crystal  functional  remark  per-atom formation energy [eV atom⁻¹]
non-crystalline indium germanium oxide (In0.96Ge0.04O1.52)  ML-r2SCAN+rVV10  a learned potential made the glass  -1.77
amorphous Si73N27 at 2.291 g/cm³  ML-r2SCAN+rVV10  a learned potential made the glass  -0.27
a-Ni-P-Cu (20 at.% P and 15 at.% Cu, balance Ni)  ML-r2SCAN  a learned potential made the glass  -0.24
non-crystalline zirconium niobium oxide (Nb/(Zr+Nb) = 0.29)  ML-r2SCAN+rVV10  a learned potential made the glass  -3.41
amorphous As97Al3 oxynitride with 72% N  ML-r2SCAN+rVV10  a learned potential made the glass  -0.47
non-crystalline S-Sb-Ge (29 at.% Sb and 21 at.% Ge, balance S)  ML-r2SCAN+rVV10  a learned potential made the glass  -0.16
non-crystalline Se-Te-As (25 at.% Te and 14 at.% As, balance Se)  ML-r2SCAN+rVV10  a learned potential made the glass  0.07
non-crystalline Ge-Se-As-Te (25 at.% Se, 20 at.% As and 19 at.% Te, balance Ge)  ML-r2SCAN+rVV10  a learned potential made the glass  -0.01